Approximate values from a learned model for known or invented materials (not calculations):

rhombohedral ordered Mg0.5Hg0.5Se (R3m, rhombohedral), (Hg_Mg + Mg_Hg) defect complex, charge: 0 by ML-r²SCAN+rVV10 -> antisite pair formation energy (nearby sites) -0.05 eV
hexagonal ZrZnSn (P63/mmc, hexagonal), (Sn_Zn + Zn_Sn) defect complex, charge: 0 by ML-r2SCAN meta-GGA -> antisite pair formation energy (nearby sites) 1.01 eV
In3AlAs4 (P-43m), Al and In on each other's sites, charge: 0 by ML-r²SCAN+rVV10 -> antisite pair formation energy (nearby sites) -0.07 eV
YRu2 (Fd-3m), Ru and Y on each other's sites, charge: 0 by ML-r2SCAN meta-GGA -> antisite pair formation energy (nearby sites) 3.21 eV
ZrTi4C5 (R-3m), Zr and C on each other's sites, charge: 0 by ML-r2SCAN meta-GGA -> antisite pair formation energy (nearby sites) 9.53 eV
cubic CsBaP (F-43m, cubic), (Ba_Cs + Cs_Ba) defect complex, charge: 0 by ML-r²SCAN+rVV10 -> antisite pair formation energy (nearby sites) 0.21 eV
tetragonal Li2LaGaO4 (I-42m, tetragonal), (Ga_Li + Li_Ga) defect complex, charge: 0 by ML-r2SCAN meta-GGA -> antisite pair formation energy (nearby sites) 1.71 eV
MgMn5Se6 (P1), Mn and Mg on each other's sites, charge: 0 by ML-r²SCAN+rVV10 -> antisite pair formation energy (nearby sites) 0.10 eV
monoclinic titanium(III) phosphate (C2/m, monoclinic), (Ti_P + P_Ti) defect complex, charge: 0 by ML-r²SCAN+U -> antisite pair formation energy (nearby sites) 2.28 eV
rhombohedral Zr2Ga4C5 (R-3m, rhombohedral), (Ga_Zr + Zr_Ga) defect complex, charge: 0 by ML-r2SCAN meta-GGA -> antisite pair formation energy (nearby sites) 3.04 eV
orthorhombic YMg14Nb (Amm2, orthorhombic), (Y_Nb + Nb_Y) defect complex, charge: 0 by ML-r2SCAN meta-GGA -> antisite pair formation energy (nearby sites) 0.38 eV
Sc3Si2 (P4/mbm), Sc and Si on each other's sites, charge: 0 by ML-r2SCAN meta-GGA -> antisite pair formation energy (nearby sites) 4.23 eV